Si(110)–ScH2 interface, with Ag segregation by ML-r²SCAN with HSE06 band edges (remark: this method failed a lab check) → n-type Schottky barrier height 0.39 eV
Pd3P on AlGaN2(000-1) by ML-r²SCAN with HSE06 band edges (remark: this method failed a lab check) → n-type Schottky barrier height 2.58 eV
Ge(001)–PdIn interface by ML-r²SCAN with HSE06 band edges (remark: this method failed a lab check) → n-type Schottky barrier height 0.63 eV
InAs(110)–YS interface by ML-r²SCAN with HSE06 band edges (remark: this method failed a lab check) → n-type Schottky barrier height -0.42 eV
PdSn4 on Si(111) by ML-r²SCAN with HSE06 band edges (remark: this method failed a lab check) → n-type Schottky barrier height 0.68 eV
ZnO(10-10)–V2Ga5 interface by ML-r²SCAN with HSE06 band edges (remark: this method failed a lab check) → n-type Schottky barrier height -0.11 eV
β-Ga2O3(001)–Dy interface by ML-r²SCAN with HSE06 band edges (remark: this method failed a lab check; 4f levels left out) → n-type Schottky barrier height -0.06 eV
AlGaN2(10-10)–Ni3Ga interface by ML-r²SCAN with HSE06 band edges (remark: this method failed a lab check) → n-type Schottky barrier height 2.13 eV
4H-SiC(0001)–Sm interface by ML-r²SCAN with HSE06 band edges (remark: this method failed a lab check; 4f levels left out) → n-type Schottky barrier height 1.08 eV
LaSn3 on c-BN(001) by ML-r²SCAN with HSE06 band edges (remark: this method failed a lab check) → n-type Schottky barrier height 3.72 eV
Mo3P on GaSb(001) by ML-r²SCAN with HSE06 band edges (remark: this method failed a lab check) → n-type Schottky barrier height 0.46 eV
AlP(001)–Mo2N interface by ML-r²SCAN with HSE06 band edges (remark: this method failed a lab check) → n-type Schottky barrier height 0.78 eV
AlGaN2(10-10)–HfRh3 interface by ML-r²SCAN with HSE06 band edges (remark: this method failed a lab check) → n-type Schottky barrier height 2.04 eV
β-Ga2O3(100)–ZrZn interface by ML-r²SCAN with HSE06 band edges (remark: this method failed a lab check) → n-type Schottky barrier height 0.09 eV
diamond(001)–Nb3Sn interface by ML-r²SCAN with HSE06 band edges (remark: this method failed a lab check) → n-type Schottky barrier height 3.90 eV
VNi3 on Si(111), with segregated S by ML-r²SCAN with HSE06 band edges (remark: this method failed a lab check) → n-type Schottky barrier height 0.51 eV